Approximate values from a learned model for materials that may not exist:

Crystal  Symmetry  Case  Theory  Remark  Result
Ir2GaGe  Pmn21  -  ML-r²SCAN  -  predicted band gap 0.00 eV
Ru(0001) on Ti-ended Ti2AlN(0001) (211 MAX structure)  -  -  ML-r²SCAN+rVV10  this method failed a lab check  work of separation 6.09 J/m²
BaRuO3  C2221  (011) surface  ML-r²SCAN  -  work function 3.37 eV
Y5Na4Se  I4/m  (310) surface  ML-r²SCAN+rVV10  -  surface energy 0.60 J/m²